La3AlTe6 [Cmc21], (110) surface; ML-r2SCAN; VBM depth below vacuum: 4.80 eV
Hg3Cd4Se6I2 (11-20) [P3m1, #156]; ML-r²SCAN+rVV10; VBM depth below vacuum: 5.88 eV
K2PdO3 (001) [Immm, #71]; ML-r2SCAN; VBM depth below vacuum: 2.11 eV
Tl2MgTe2 (0001) [R-3m, #166]; ML-r²SCAN+rVV10; VBM depth below vacuum: 3.45 eV
Ac2MoO6 (103) [I-42m, #121]; ML-r2SCAN; VBM depth below vacuum: 6.24 eV
Ba3Lu3ScPbO12 [Amm2], (110) surface; ML-r²SCAN+U; VBM depth below vacuum: 5.25 eV
Sc2TeS4 [I4/m], (100) surface; ML-r2SCAN; VBM depth below vacuum: 5.89 eV
Ba2Ca2P2O (101) [I4/mmm, #139]; ML-r²SCAN+rVV10; VBM depth below vacuum: 2.64 eV
CrThSe3 (101) [Pnma, #62]; ML-r²SCAN+D4; VBM depth below vacuum: 4.79 eV
Zn2SnS4 (112) [P-42m, #111]; ML-r²SCAN+D4; VBM depth below vacuum: 6.35 eV
K7FeSn14BiO34 (01-3) [P-1, #2]; ML-r2SCAN; VBM depth below vacuum: 3.45 eV
calcium fluosilicate (100) [Fm-3m, #225]; ML-r2SCAN; VBM depth below vacuum: 9.57 eV
CuCdAlS3 [I-42d], (110) surface; ML-r2SCAN; VBM depth below vacuum: 5.51 eV
perovskite LaTmO3 (102); ML-r²SCAN+U (remark: 4f levels left out); VBM depth below vacuum: 5.20 eV
HfZr2N4 (111) [Cmce, #64]; ML-r2SCAN; VBM depth below vacuum: 4.93 eV
HfTl5CuTe3Se6 (1-14) [P1, #1]; ML-r²SCAN+rVV10; VBM depth below vacuum: 4.84 eV
Na4Sr3Ge2N6 (201) [C2/m, #12]; ML-r2SCAN; VBM depth below vacuum: 2.31 eV
YVO4 [P4/nbm], (001) surface; ML-r²SCAN+rVV10; VBM depth below vacuum: 7.76 eV
Sr3Fe3NbSi2O14 [P321], (10-10) surface; ML-r2SCAN; VBM depth below vacuum: 5.80 eV
Na2MnAl4Zn2N7 (100) [P2_1/c, #14]; ML-r2SCAN; VBM depth below vacuum: 2.90 eV
YO(O2) [P2_1/m, #11], (10-1) surface; ML-r2SCAN; VBM depth below vacuum: 5.58 eV
Be26PdS27 (100) [F-43m, #216]; ML-r2SCAN; VBM depth below vacuum: 5.78 eV
SbSCl2 [Fddd], (010) surface; ML-r²SCAN+rVV10; VBM depth below vacuum: 6.41 eV
Ba(SbO3)2 (01-11) [P-3, #147]; ML-r2SCAN; VBM depth below vacuum: 6.95 eV
InAlO2 (210) [P4_12_12, #92]; ML-r2SCAN; VBM depth below vacuum: 4.86 eV
Ca2Si [P2221], (100) surface; ML-r²SCAN+rVV10; VBM depth below vacuum: 2.43 eV
cubic strontium nickel molybdate (100); ML-r²SCAN+U; VBM depth below vacuum: 4.79 eV
H4C4NO (20-1) [P2_1, #4]; ML-r²SCAN+rVV10; VBM depth below vacuum: 5.62 eV
SrB2C2 (001) [I4/mcm, #140]; ML-r2SCAN; VBM depth below vacuum: 1.53 eV
Na3TaS4 [P-1], (1-21) surface; ML-r²SCAN+rVV10; VBM depth below vacuum: 5.50 eV
magnesium orthophosphate (120) [P2_1/c, #14]; ML-r2SCAN; VBM depth below vacuum: 7.02 eV
Ge3SeS2 [P21/m], (10-1) surface; ML-r²SCAN+rVV10; VBM depth below vacuum: 4.86 eV